Surrogate-model predictions

Ge at the Si position adjacent to S at the O position in zircon (ZrSiO4) was studied in surrogate HSE, where its complex binding energy (> 0 is attractive) for Ge_Si^0 + S_O^+4 -> (Ge_Si-S_O)^+4 equals 0.82 eV.
Within estimated HSE, P at the Si position adjacent to Fe in an interstitial position in sinoite (disilicon dinitride oxide) is found to have a complex binding energy (> 0 is attractive) for neutral defects of 1.57 eV.
Within ML-estimated HSE, Mg on Si's site next to Sc on Si's site in α-quartz SiO2 (space group P3221) is found to have a complex binding energy (> 0 is attractive) for Mg_Si^-1 + Sc_Si^-1 -> (Mg_Si-Sc_Si)^-2 of -0.18 eV.
P on Si's site next to interstitial Li in diamond cubic Si (space group Fd-3m) was studied in surrogate HSE, where its complex binding energy (> 0 is attractive) for Fermi level at the conduction band minimum equals -0.01 eV.
Within ML-estimated HSE, Ba at the Hf position adjacent to Mn at the Hf position in monoclinic hafnia is found to have a complex binding energy (> 0 is attractive) for Fermi level in the middle of the gap of 0.27 eV.
Al at the Ca position adjacent to Ti at the Ca position in α-calcium fluoride was studied in ML-HSE, where its complex binding energy (> 0 is attractive) for Al_Ca^+1 + Ti_Ca^+2 -> (Al_Ca-Ti_Ca)^+3 equals -0.16 eV.
An Al vacancy defect adjacent to vanadium in an interstitial position in aluminum nitride was studied in surrogate HSE, where its complex binding energy (> 0 is attractive) for neutral defects equals 8.2 eV.
Within ML-HSE, Li at the In position adjacent to Na in an interstitial position in indium(III) phosphide is found to have a complex binding energy (> 0 is attractive) for Li_In^-1 + Na_i^+1 -> (Li_In-Na_i)^0 of 0.59 eV.
In at the Ga position adjacent to La at the Ga position in monoclinic gallium(III) oxide was studied in ML-predicted HSE, where its complex binding energy (> 0 is attractive) for neutral defects equals -0.01 eV.
Within surrogate HSE, Mg at the Sn position adjacent to Ta at the Sn position in rutile stannic oxide (space group P4_2/mnm) is found to have a complex binding energy (> 0 is attractive) for Mg_Sn^0 + Ta_Sn^+1 -> (Mg_Sn-Ta_Sn)^+1 of 0.52 eV.
Within estimated HSE, Be at the Si position adjacent to antisite Si on the Hf sublattice in hafnium orthosilicate (space group I4_1/amd) is found to have a complex binding energy (> 0 is attractive) for Be_Si^-1 + Si_Hf^0 -> (Be_Si-Si_Hf)^-1 of 0.93 eV.
Within ML-estimated HSE, Sc on Al's site next to Ta on Al's site in θ-Al2O3 (space group C2/m) is found to have a complex binding energy (> 0 is attractive) for Sc_Al^0 + Ta_Al^+1 -> (Sc_Al-Ta_Al)^+1 of 0.19 eV.
Within ML-predicted HSE, Ba at the Zr position adjacent to C at the O position in monoclinic zirconium dioxide is found to have a complex binding energy (> 0 is attractive) for Fermi level at the conduction band minimum of -1.47 eV.
Al at the C position adjacent to Cl at the C position in 4H-silicon carbide (space group P6_3mc) was studied in surrogate HSE, where its complex binding energy (> 0 is attractive) for Al_C^-1 + Cl_C^+1 -> (Al_C-Cl_C)^0 equals 0.85 eV.
Ca at the Ga position adjacent to La at the Ga position in gallium(III) nitride was studied in surrogate HSE, where its complex binding energy (> 0 is attractive) for Ca_Ga^0 + La_Ga^0 -> (Ca_Ga-La_Ga)^0 equals 0.22 eV.
Within estimated HSE, Al at the B position adjacent to P at the B position in h-boron nitride is found to have a complex binding energy (> 0 is attractive) for Al_B^0 + P_B^-1 -> (Al_B-P_B)^-1 of 0.95 eV.
F at the Te position adjacent to vanadium in an interstitial position in cadmium telluride was studied in ML-predicted HSE, where its complex binding energy (> 0 is attractive) for F_Te^+1 + vanadium_i^+2 -> (F_Te-vanadium_i)^+3 equals -0.27 eV.
Ca at the La position adjacent to Hf at the Al position in rhombohedral perovskite LAO was studied in estimated HSE, where its complex binding energy (> 0 is attractive) for neutral defects equals 5.35 eV.
Sn at a substitutional site adjacent to Co in an interstitial position in carbon (space group Fd-3m) was studied in estimated HSE, where its complex binding energy (> 0 is attractive) for Fermi level at the valence band maximum equals -0.07 eV.
Within surrogate HSE, Nb at the In position adjacent to Si at the Ga position in CuAu-type InGaAs2 (ordered arrangement of the alloy atoms) is found to have a complex binding energy (> 0 is attractive) for neutral defects of 0.03 eV.
I at the O position adjacent to W at the Hf position in HZO (space group Pc) (ordered arrangement of the alloy atoms) was studied in ML-estimated HSE, where its complex binding energy (> 0 is attractive) for neutral defects equals 1.36 eV.
Within ML-HSE, Ba at the Ge position adjacent to La at the Ge position in rutile germania is found to have a complex binding energy (> 0 is attractive) for Ba_Ge^0 + La_Ge^-1 -> (Ba_Ge-La_Ge)^-1 of 1.16 eV.
Within estimated HSE, Al at the Ti position adjacent to Sn at the Ti position in rutile titania (space group P4_2/mnm) is found to have a complex binding energy (> 0 is attractive) for Al_Ti^-1 + Sn_Ti^0 -> (Al_Ti-Sn_Ti)^-1 of -0.05 eV.
Within surrogate HSE, Be on Si's site next to Zr on Si's site in β-Si3N4 (space group P63/m) is found to have a complex binding energy (> 0 is attractive) for Be_Si^-1 + Zr_Si^0 -> (Be_Si-Zr_Si)^-1 of 0.4 eV.